Machine-learning estimates, not calculations

Compound	Space group	System	Functional	Remark	Result
zincblende GaSb	F4̄3m, #216	diffusion of Ga-site Sn via Ga vacancies, q=-1	ML-HSE06 hybrid DFT	-	migration barrier 1.77 eV
polar orthorhombic HfO₂	Pca2₁, #29	Y–As complex (Y_Hf–As_O)	surrogate HSE06 hybrid DFT	-	pair binding energy (positive = bound) for As_O′ + Y_Hf′ ⇌ (As_O–Y_Hf)′′ -0.21 eV
diamond cubic Si	Fd-3m	interstitial Cr next to interstitial vanadium (V, which isn't a vacancy)	ML-HSE06 hybrid DFT	shallow levels aren't counted	(+/0) charge transition level above the VBM 1.06 eV
β-Si₃N₄	-	Na–Mg complex (Na_Si–Mg_Si)	surrogate HSE06 hybrid DFT	shallow levels aren't counted	(3-/4-) charge transition level above the VBM 3.06 eV
tetragonal ZrO₂	P4₂/nmc, #137	diffusion of Zr-site Ga via Zr vacancies, q=-5	surrogate HSE06 hybrid DFT	-	migration barrier 2.59 eV
ZnSe	F-43m	Si migration by the vacancy mechanism, zinc-blende, on Zn's site, paired with a vacancy of Zn, charge -2	estimated r2SCAN meta-GGA	-	migration barrier 1.69 eV
garnet Y₃Al₅O₁₂	Ia3̄d, #230	N interstitial migration, q=-3	ML-predicted r2SCAN meta-GGA	-	migration barrier 1.37 eV
α-Al₂O₃	R3̄c, #167	Se–Fe complex (Se_O–Fe_Al)	ML-HSE06 hybrid DFT	-	pair binding energy (positive = bound) for Fe_Al• + Se_O•• ⇌ (Fe_Al–Se_O)••• 0.51 eV
diamond-cubic Ge	-	Be–Sb complex (Beᵢ–Sb_Ge)	estimated HSE06 hybrid DFT	-	pair binding energy (positive = bound) for Sb_Ge• + Beᵢ× ⇌ (Sb_Ge–Beᵢ)• 0.35 eV
HfZrO₄	Pc, #7	W–Cu complex (W_Hf–Cu_Zr), ordered mixed crystal	ML-HSE06 hybrid DFT	shallow levels aren't counted	(2+/+) charge transition level above the VBM 0.64 eV
BN	F4̄3m, #216	La–Fe complex (La_B–Fe_B)	estimated HSE06 hybrid DFT	shallow levels aren't counted	(+/0) charge transition level above the VBM 1.34 eV
low quartz (SiO₂)	-	O–B complex (Oᵢ–B_Si)	estimated HSE06 hybrid DFT	shallow levels aren't counted	(0/-) charge transition level above the VBM 3.25 eV
molybdenite (MoS₂)	P6₃/mmc, #194	C–As complex (Cᵢ–As_S)	ML-predicted HSE06 hybrid DFT	-	pair binding energy (positive = bound) for As_S′ + Cᵢ× ⇌ (As_S–Cᵢ)′ 0.64 eV
2H-WSe₂	-	Fe–Cl complex (Feᵢ–Cl_Se)	surrogate HSE06 hybrid DFT	-	pair binding energy (positive = bound) for Cl_Se× + Feᵢ• ⇌ (Cl_Se–Feᵢ)• 0.33 eV
anatase TiO₂	I4₁/amd, #141	diffusion of Ti-site As via Ti vacancies, q=-3	ML-predicted r2SCAN meta-GGA	-	migration barrier 2.57 eV
A-type La₂O₃	-	Fe–N complex (Feᵢ–N_O)	ML-HSE06 hybrid DFT	-	pair binding energy (positive = bound) for N_O× + Feᵢ•• ⇌ (N_O–Feᵢ)•• 0.85 eV